# Machine-learning estimates for known or invented materials

With ML-r2SCAN+rVV10, we obtain for a CaHBr(001)/Mg$_{2}$Si(111) stack (remark: this method failed a lab check) a work of separation per unit area of 0.28 J/m2.
Calculations on an Al(100)/CuGaSe$_{2}$(110) stack with ML-r2SCAN+rVV10 (remark: this method failed a lab check) yield a work of separation per unit area of 0.86 J/m2.
Calculations on P63/mmc Li3As(0001) on I41/amd ZrSiO4(100) with ML-r2SCAN+rVV10 (remark: this method failed a lab check) yield a work of separation per unit area of 0.86 J/m2.
Calculations on a Mo$_{2}$C(101)/NdOCl(001) stack with ML-r2SCAN+rVV10 (remark: this method failed a lab check) yield a work of separation per unit area of 0.82 J/m2.
Calculations on a PrN(100)/CuCl(110) stack with ML-r2SCAN+rVV10 (remark: this method failed a lab check) yield a work of separation per unit area of 1.01 J/m2.
With ML-r2SCAN+rVV10, we obtain for a LaAsTe(001)/SnO$_{2}$(110) stack (remark: this method failed a lab check) a work of separation per unit area of 1.34 J/m2.
With ML-r2SCAN+rVV10, we obtain for a ThN(100)/HfSiO$_{4}$(101) stack (remark: this method failed a lab check) a work of separation per unit area of 1.74 J/m2.
With ML-r2SCAN+rVV10, we obtain for a ScAl$_{3}$(100)/ZnSiAs$_{2}$(110) stack, fit 2 (remark: this method failed a lab check) a work of separation per unit area of 1.48 J/m2.
Calculations on a Pd$_{7}$Se$_{4}$(110)/GaP(110) stack with ML-r2SCAN+rVV10 (remark: this method failed a lab check) yield a work of separation per unit area of 1.65 J/m2.
Calculations on a KBr(100)/ZrSi$_{2}$(010) stack with ML-r2SCAN+rVV10 (remark: this method failed a lab check) yield a work of separation per unit area of 0.66 J/m2.
Calculations on P63/mmc Hf(10-11) on P63/mmc WSe2(0001), fit 2 with ML-r2SCAN+rVV10 (remark: this method failed a lab check) yield a work of separation per unit area of 1.35 J/m2.
With ML-r2SCAN+rVV10, we obtain for a TaS$_{2}$(0001)/LiNbO$_{2}$(0001) stack (remark: this method failed a lab check) a work of separation per unit area of 1.25 J/m2.
With ML-r2SCAN+rVV10, we obtain for an Yb(110)/Ge(111) stack (remark: this method failed a lab check) a work of separation per unit area of 2.49 J/m2.
With ML-r2SCAN+rVV10, we obtain for a cubic La(111)/PdHg(110) stack, fit 4 (remark: this method failed a lab check) a work of separation per unit area of 2.65 J/m2.
With ML-r2SCAN+rVV10, we obtain for a Na(100)/AlP(111)A stack (remark: this method failed a lab check) a work of separation per unit area of 1.04 J/m2.
Calculations on a Ti$_{4}$O$_{5}$(100)/SnO$_{2}$(101) stack, fit 2 with ML-r2SCAN+rVV10 (remark: this method failed a lab check) yield a work of separation per unit area of 4.00 J/m2.
With ML-r2SCAN+rVV10, we obtain for P6/mmm SrPd5(0001) on Cmcm ScSi(001) (remark: this method failed a lab check) a work of separation per unit area of 4.04 J/m2.
With ML-r2SCAN+rVV10, we obtain for C2/c Pd5B2(100) on R-3m Cs2O(0001) (remark: this method failed a lab check) a work of separation per unit area of 0.67 J/m2.
With ML-r2SCAN+rVV10, we obtain for Fm-3m Ag(100) on P-3m1 Sm2O2S(0001), fit 2 (remark: this method failed a lab check) a work of separation per unit area of 0.76 J/m2.
Calculations on a XeF$_{4}$(10-2)/B3 MgS(111)A stack with ML-r2SCAN+rVV10 (remark: this method failed a lab check) yield a work of separation per unit area of 2.66 J/m2.
Calculations on P63mc MoN(10-10) on P-3m1 TiS2(0001) with ML-r2SCAN+rVV10 (remark: this method failed a lab check) yield a work of separation per unit area of 1.34 J/m2.
Calculations on Pm-3m ScPd3(100) on P4/nmm BiOCl(001) with ML-r2SCAN+rVV10 (remark: this method failed a lab check) yield a work of separation per unit area of 0.78 J/m2.
With ML-r2SCAN+rVV10, we obtain for a W$_{5}$Si$_{3}$(100)/zinc-blende BN(100) stack (remark: this method failed a lab check) a work of separation per unit area of 2.49 J/m2.
Calculations on a CdTe(110)/MgF$_{2}$(110) stack with ML-r2SCAN+rVV10 (remark: this method failed a lab check) yield a work of separation per unit area of 0.33 J/m2.